## rhombohedral Sr6EuAl(BO3)6 (space group R-3, rhombohedral)
ML-r2SCANh results
electronic dielectric constant: 3.02